Calculated results with some random noise added

Within approximate DFT-HSE06, a missing Be atom (VBe) in wurtzite beryllium monoxide [P6_3mc] is found to have a (+1/0) thermodynamic transition level below the conduction band edge of 7.99 eV.
A defect pair of substitutional Al on the Mg site and a missing O atom (AlMg–VO) in magnesium monoxide was studied in approximate DFT-HSE06, where its binding energy of the complex (energy cost of separating the pair) for neutral pair from neutral constituents equals 0.06 eV.
Within approximate DFT-HSE06, a defect pair of a missing W atom and a missing W atom (VW–VW) in 2H-tungsten(IV) sulfide (remark: v_W–v_W(-2) may not be converged; v_W–v_W(-3) may not be converged) is found to have a (-2/-3) thermodynamic transition level below the conduction band edge of -0.31 eV.
A defect pair of Au on a lattice site and Se on a lattice site (AuSi–SeSi) in elemental silicon was studied in approximate DFT-HSE06, where its binding energy of the complex (energy cost of separating the pair) for Au_Si′ + Se_Si^• ⇌ (Au_Si-Se_Si)^× equals 1.8 eV.
Within approximate DFT-HSE06, a defect pair of substitutional In on the Cd site and a missing Te atom (InCd–VTe) in cadmium(II) telluride is found to have a binding energy of the complex (energy cost of separating the pair) for Fermi energy at the conduction band edge of 0.96 eV.
Within approximate DFT-HSE06, S migration by the interstitial mechanism in Si2N2O [Cmc21] (orthorhombic, charge 0) is found to have a migration barrier along [0 0 1] of 0.53 eV.
Within approximate DFT-HSE06, As on Ga's site next to N on As's site in zinc-blende GaAs [F-43m] is found to have a binding energy of the complex (energy cost of separating the pair) for neutral pair from neutral constituents of 1.13 eV.
Within approximate DFT-HSE06, Al on Ti's site next to Mg on Ti's site in anatase TiO2 [I41/amd] (remark: the host may rearrange around Al_Ti–Mg_Ti(+1); a lower state of Al_Ti–Mg_Ti(+1) may be missing; the host may rearrange around Mg_Ti(+1)) is found to have a binding energy of the complex (energy cost of separating the pair) for Al_Ti^× + Mg_Ti^• ⇌ (Al_Ti-Mg_Ti)^• of 1.81 eV.
Interstitial Fe (Fe_i) diffusion in zinc monoxide (doubly positive, unpaired electrons: 4) was studied in approximate DFT-r2SCAN, where its migration energy in the (0 0 1) plane equals 0.74 eV.
A defect pair of substitutional Na on the Ca site and a F self-interstitial (Na_Ca–F_i) in α-calcium difluoride was studied in approximate DFT-HSE06, where its (0/-1) thermodynamic transition level above the valence band edge equals 1.24 eV.
Within approximate DFT-HSE06, a defect pair of substitutional B on the Si site and a missing O atom (BSi–VO) in zircon-type hafnium(IV) silicate is found to have a binding energy of the complex (energy cost of separating the pair) for neutral pair from neutral constituents of 3.26 eV.
Interstitial Zr (Zr_i) diffusion in boron monoarsenide [F-43m] (zinc-blende, net charge 0) was studied in approximate DFT-HSE06, where its 3D migration energy barrier Em equals 2.17 eV.
Within approximate DFT-HSE06, C migration by the vacancy mechanism in Ge [Fd-3m] (diamond-cubic, on Ge's site, paired with a vacancy of Ge, charge -2) is found to have a 3D migration energy barrier Em of 2.23 eV.
A defect pair of substitutional C on the O site and substitutional La on the Al site (CO–LaAl) in corundum (aluminum(III) oxide) was studied in approximate DFT-HSE06 (remark: C_O–La_Al(+4) may not be converged; the host may rearrange around C_O–La_Al(+4); C_O(+4) may not be converged), where its binding energy of the complex (energy cost of separating the pair) for C_O^•••• + La_Al^× ⇌ (C_O-La_Al)^•••• equals 2.09 eV.
A defect pair of substitutional Ca on the Ga site and substitutional Li on the Ga site (CaGa–LiGa) in gallium mononitride was studied in approximate DFT-HSE06 (remark: the host may rearrange around Ca_Ga–Li_Ga(+1)), where its binding energy of the complex (energy cost of separating the pair) for Ca_Ga^× + Li_Ga^• ⇌ (Ca_Ga-Li_Ga)^• equals 2.17 eV.
N migration by the vacancy mechanism in Y2O3 [Ia-3] (bixbyite, on O's site, paired with a vacancy of O, charge -1) was studied in approximate DFT-r2SCAN (remark: At the highest saddle the closed shell isn't the lowest electronic state), where its 3D migration energy barrier Em equals 2.31 eV.
A defect pair of substitutional N on the O site and a missing La atom (NO–VLa) in A-type lanthanum sesquioxide was studied in approximate DFT-HSE06 (remark: N_O–v_La(+4) may not be converged; N_O(+4) may not be converged; the host may rearrange around v_La(0)), where its binding energy of the complex (energy cost of separating the pair) for N_O^•••• + V_La^× ⇌ (N_O-V_La)^•••• equals 4.98 eV.
Within approximate DFT-HSE06, a defect pair of substitutional Ga on the Si site and a missing Si atom (GaSi–VSi) in 4H-carborundum (remark: Ga_Si–v_Si(0) can rearrange into a lower defect; Ga_Si–v_Si(-1) can rearrange into a lower defect; Ga_Si–v_Si can rearrange into a lower defect) is found to have a (0/-1) thermodynamic transition level above the valence band edge of 0.33 eV.
Within approximate DFT-HSE06, Be on In's site next to C on P's site in zinc-blende InP [F-43m] is found to have a binding energy of the complex (energy cost of separating the pair) for neutral pair from neutral constituents of -0.03 eV.
Within approximate DFT-HSE06, a defect pair of substitutional C on the As site and substitutional Si on the Ga site (CAs–SiGa) in CuAu-I ordered InGaAs2 [P-4m2] (ordered arrangement of the alloy atoms) (remark: C_As–Si_Ga(0) can rearrange into a lower defect) is found to have a binding energy of the complex (energy cost of separating the pair) for Fermi energy at mid-gap of 0.88 eV.
A defect pair of substitutional Ca on the Al site and substitutional Ge on the Al site (CaAl–GeAl) in aluminium nitride was studied in approximate DFT-HSE06, where its binding energy of the complex (energy cost of separating the pair) for Ca_Al′ + Ge_Al′ ⇌ (Ca_Al-Ge_Al)′′ equals -0.3 eV.
Within approximate DFT-r2SCAN, Ni migration by the interstitial mechanism in YOF [R-3m] (rhombohedral, charge 0) is found to have a migration energy in the (0 0 1) plane of 0.74 eV.
Within approximate DFT-HSE06, a defect pair of substitutional N on the O site and H at an interstitial site (N_O–H_i) in c-diindium trioxide is found to have a (+3/0) thermodynamic transition level above the valence band edge of 1.17 eV.
Within approximate DFT-HSE06, a defect pair of substitutional O on the N site and a missing B atom (ON–VB) in boron nitride [F-43m] is found to have a binding energy of the complex (energy cost of separating the pair) for O_N^• + V_B′′ ⇌ (O_N-V_B)′ of 3.54 eV.